- largely disordered Lu/a-HfSiO4: ML-r²SCAN (remark: a learned potential made the glass) unrelaxed W_sep 4.14 J/m2
- largely disordered Hf3Ru/a-ZrO2: ML-r²SCAN (remark: a learned potential made the glass) unrelaxed W_sep 4.63 J/m2
- MoW/a-HfO2: ML-r²SCAN (remark: a learned potential made the glass) unrelaxed W_sep 2.77 J/m2
- crystalline HfWC2/a-HfSiO4: ML-r²SCAN (remark: a learned potential made the glass) unrelaxed W_sep 1.34 J/m2
- crystalline Ni3Sc on amorphous ZrO2 with 7 O/nm² between them: ML-r²SCAN (remark: a learned potential made the glass) unrelaxed W_sep 3.97 J/m2
- largely disordered TcZr/a-ZrO2: ML-r²SCAN (remark: a learned potential made the glass) unrelaxed W_sep 4.26 J/m2
- largely disordered V3Ca/a-Al2O3, interfacial oxygen 7 nm⁻²: ML-r²SCAN (remark: a learned potential made the glass) unrelaxed W_sep 2.39 J/m2
- TcTi on amorphous Al2O3: ML-r²SCAN (remark: a learned potential made the glass) unrelaxed W_sep 3.04 J/m2
- crystalline Hf3Mg/a-ZrO2, interfacial oxygen 4.5 nm⁻²: ML-r²SCAN (remark: a learned potential made the glass) unrelaxed W_sep 3.88 J/m2
- largely disordered AlMg/a-Al2O3: ML-r²SCAN (remark: a learned potential made the glass) unrelaxed W_sep 1.97 J/m2
- crystalline W3TaN4 on amorphous Al2O3 with 7 O/nm² between them: ML-r²SCAN (remark: a learned potential made the glass) unrelaxed W_sep 3.38 J/m2
- VTl/a-SiO2: ML-r²SCAN (remark: a learned potential made the glass) unrelaxed W_sep 0.11 J/m2
- CrMo/a-ZrO2, interfacial oxygen 2 nm⁻²: ML-r²SCAN (remark: a learned potential made the glass) unrelaxed W_sep 3.03 J/m2
- Rh3Al/a-HfO2, interfacial oxygen 4.5 nm⁻²: ML-r²SCAN (remark: a learned potential made the glass) unrelaxed W_sep 3.07 J/m2
- crystalline Ru3Ni/a-HfSiO4, interfacial oxygen 2 nm⁻²: ML-r²SCAN (remark: a learned potential made the glass) unrelaxed W_sep 0.97 J/m2
- V3Ni/a-Al2O3: ML-r²SCAN (remark: a learned potential made the glass) unrelaxed W_sep 2.55 J/m2
- V3Bi/a-Al2O3, interfacial oxygen 2 nm⁻²: ML-r²SCAN (remark: a learned potential made the glass) unrelaxed W_sep 1.10 J/m2
- GaOs/a-Al2O3: ML-r²SCAN (remark: a learned potential made the glass) unrelaxed W_sep 0.82 J/m2
- Bi3Lu on amorphous Al2O3: ML-r²SCAN (remark: a learned potential made the glass) unrelaxed W_sep 0.97 J/m2
- crystalline Cr3AlC4/a-Al2O3, interfacial oxygen 4.5 nm⁻²: ML-r²SCAN (remark: a learned potential made the glass) unrelaxed W_sep 2.36 J/m2
- FeHf/a-HfO2: ML-r²SCAN (remark: a learned potential made the glass) unrelaxed W_sep 3.56 J/m2
- PtSb/a-HfO2: ML-r²SCAN (remark: a learned potential made the glass) unrelaxed W_sep 0.22 J/m2
- MoIr on amorphous HfSiO4: ML-r²SCAN (remark: a learned potential made the glass) unrelaxed W_sep 1.61 J/m2
- largely disordered Ni3Ti/a-Al2O3: ML-r²SCAN (remark: a learned potential made the glass) unrelaxed W_sep 3.20 J/m2